Estimates from a network trained on simulations for real and hypothetical materials (not first-principles results):

We ran ML-PBEsol+U on Mn4O7 (manganese oxide) [Pmma, No. 51] (remark: without LO-TO splitting) and found that its maximum zone-center phonon frequency (no LO-TO splitting) is 717 cm^-1.
When Ca3B2N4 [Immm] (at 300 K) is calculated with ML-r²SCAN, the lattice thermal conductivity without isotope scattering is 5.5 W m⁻¹ K⁻¹.
When C16H13NO4S [P-1, No. 2] is calculated with ML-r2SCAN+rVV10, the K0 is 13.3 GPa.
We ran ML-r²SCAN on Rb3NaSc12O20 (rubidium sodium scandium oxide) [P-4, No. 81] and found that its ΔEf is -3.45 eV/atom.
When InAgSeS [C2, No. 5] is calculated with ML-PBEsol (remark: without LO-TO splitting), the maximum zone-center phonon frequency (no LO-TO splitting) is 305 cm^-1.
When the (10-10) surface of Y2Ru3Ir intermetallic [P63/mmc, No. 194] is calculated with ML-r²SCAN, the work function Φ is 3.16 eV.
When a tantalum atom occupying an indium lattice site in In2AsP [P-4m2, No. 115] is calculated with ML-r2SCAN+rVV10 with HSE06 band edges (remark: further charges may be stable), the (0/-1) thermodynamic transition level above the valence band edge is 1.27 eV.
We ran ML-r²SCAN on W2Li2RbKO8 [Cc, No. 9] and found that its effective mass of electrons is 2.25 m_e.
When Cs3Mn2Mo3SeBr14 [P-1] is calculated with ML-r2SCAN+U+rVV10, the ΔEf is -1.26 eV/atom.
When a neutral vacancy on the germanium sublattice in Ge3S3N2 [Cmcm, No. 63] (Ge-rich growth conditions) is calculated with ML-r²SCAN, the ΔEf is 2.56 eV.
We ran ML-LDA on the (100) surface of ZrWPb intermetallic [Pnma, No. 62] and found that its work function Φ is 4.17 eV.
We ran ML-r²SCAN on the (101) surface of YPd5Sn [Pnma] and found that its work function Φ is 4.29 eV.
We ran ML-r²SCAN on AgScHfS4 (silver scandium hafnium sulfide) [Imma, No. 74] and found that its estimated VBM–CBM gap is 0.98 eV.
We ran ML-r2SCAN with HSE06's shift on amorphous 68.4SiO2–26.3WO3–5.3B2O3 (mol%) (remark: a learned potential made the glass; this method failed a lab check) and found that its estimated Tauc optical gap is 4.63 eV.
We ran ML-r²SCAN on amorphous 68.9GeO2–13P2O5–18.1ZnO (mol%) (remark: a learned potential made the glass) and found that its static k value is 6.53.
We ran ML-r²SCAN on Hf3B4 (hafnium boride) [Immm, No. 71] and found that its resistivity ρ at 300 K is 13.8 micro-ohm cm.